# Machine-learning estimates for possibly hypothetical materials (not simulated directly)

Compound & Space group & System & Functional & Remark & Result \\
\hline
CoAl on β-Ga2O3(-201) & - & - & ML-r2SCAN with HSE06 band edges & this method failed a lab check & electron barrier -0.33 eV \\
LiPuO2 & P21/c & (011) surface, from the bulk band edges & ML-HSE & - & ionization energy 3.48 eV \\
BaZr$_{x}$Ti$_{1-x}$O$_{3}$ (x = 0.5)/Ba$_{0.5}$Pb$_{0.5}$Sn$_{0.25}$Ti$_{0.75}$O$_{3}$ heterostructure grown on LSAT(001) & - & - & an ML model of a dielectric-dependent hybrid + spin-orbit coupling & this method failed a lab check & hole barrier from the first layer into the second -0.91 eV \\
Li2TlAlSe4 & P-1 & - & ML-r2SCAN+rVV10 & - & shear modulus 12.8 GPa \\
lithium vanadium oxide Li$_{2}$V$_{4}$O$_{11}$ & C2/m, no. 12 & (010)-oriented surface, from the bulk band edges & ML-r2SCAN+rVV10 & - & ionization energy 7.74 eV \\
AlN(11-20) [P6$_{3}$mc] deposited on CdCN$_{2}$(01-12) [R-3m], lattice match 2 & - & - & ML-r2SCAN+rVV10 with HSE06 band edges & - & valence offset (film less substrate) -0.29 eV \\
Ti3NbC3 & Cmcm & - & ML-r²SCAN & - & plasma frequency 3.02 eV \\
barium selenide BaSe$_{2}$ & C2/c, no. 15 & iodine dopant on a selenium site (I$_\text{Se}$) & ML-r2SCAN+rVV10 with HSE06 band edges & further charges may be stable & transition level above valence band (+1/0) 0.88 eV \\
La0.5Y0.5ScO3/Sr0.5Ca0.5HfO3 on SrHfO3(001) & - & - & an ML model of a dielectric-dependent hybrid + spin-orbit coupling & this method failed a lab check & electron barrier from the first layer into the second -0.26 eV \\
lithium protactinium uranium oxide LiPaUO$_{6}$ & C2/m, no. 12 & oxygen vacancy migration, ion charge: -2, path: the easiest & ML-r2SCAN on a learned potential's paths & - & migration barrier 0.57 eV \\
garnet-type Li$_{3}$Pr$_{3}$W$_{2}$O$_{12}$ & - & - & ML-r²SCAN & - & electron effective mass 1.88 electron masses \\
Si$_{20.5}$Al$_{15.4}$O$_{64.1}$ glass & - & - & ML-r²SCAN & a learned potential made the glass & static dielectric constant 5.22 \\